Machine-learning estimates, not calculations

Pm-3m RbAu (110) on a P-3m1 La<sub>2</sub>O<sub>2</sub>S (0001) substrate was studied in ML-r²SCAN+rVV10, where its ideal work of separation (W<sub>sep</sub>) equals 0.45 J m⁻².
Nb (110) on top of B-terminated ZrB<sub>2</sub> (0001) was studied in ML-r²SCAN+rVV10 (remark: this method has passed no lab check, and failed one on pairs that react), where its separation work equals 6.99 J m⁻².
Within ML-r²SCAN+rVV10, Pbcn W2C(010) on Pm-3m PdCu3(111) is found to have an ideal work of separation (W<sub>sep</sub>) of 4.08 J m⁻².
Within ML-r²SCAN+rVV10, Fm-3m CaS (100) on an Ibam SiS<sub>2</sub> (010) substrate is found to have an ideal work of separation (W<sub>sep</sub>) of 0.33 J m⁻².
Sn (100) on top of YPO<sub>4</sub> (100) was studied in ML-r²SCAN+rVV10 (remark: this method failed a lab check: a work of adhesion's change between two substrates), where its separation work equals 0.47 J m⁻².
Be (0001) on top of HfC (001) was studied in ML-r²SCAN+rVV10 (remark: this method has passed no lab check, and failed one on pairs that react), where its separation work equals 2.14 J m⁻².
Within ML-r²SCAN+rVV10, P4/nmm CaHBr (001) on a P4<sub>3</sub>2<sub>1</sub>2 Cu<sub>2</sub>S (101) substrate is found to have an ideal work of separation (W<sub>sep</sub>) of 0.28 J m⁻².
Fm-3m Th (111) on a F-43m InAs (100) substrate was studied in ML-r²SCAN+rVV10 (remark: this method failed a lab check: work of separation), where its ideal work of separation (W<sub>sep</sub>) equals 2.36 J m⁻².